Surrogate-model predictions

We ran estimated r²SCAN+rVV10 on Im-3m K(100) on P63/mmc Os(10-11) and found that its ideal work of separation (W_sep) is 1.36 J/m2.
We ran estimated r²SCAN+rVV10 on Pt(110) (Fm-3m) on Ga2AsP(100) (P-4m2) [zincblende (110)] (remark: this method failed a lab check: work of separation) and found that its ideal work of separation (W_sep) is 3.22 J/m2.
We ran estimated r²SCAN+rVV10 on I41/amd Mo2N(100) on Immm Ti3B4(001) and found that its ideal work of separation (W_sep) is 3.44 J/m2.
When Fm-3m NbN(100) on Pm-3m NbIr3(100) is calculated with estimated r²SCAN+rVV10, the ideal work of separation (W_sep) is 3.86 J/m2.